formula & space group & method & result \\
\hline
orthorhombic HgBiRbTe3 & Cmcm, #63 & ML-r²SCAN & electronic permittivity 12.2 \\
MoIr & Pmma & ML-r²SCAN & phonon-limited resistivity at 300 K 11.6 μΩ cm \\
hexagonal Ti4Si6H4Rh18C5(11-21) surface & P-62m, #189 & ML-r²SCAN & adsorption energy of F by r2SCAN -1.75 eV \\
orthorhombic Ga9Pt2Ce3 & Imm2, #44 & ML-r²SCAN & formation energy -0.77 eV per atom \\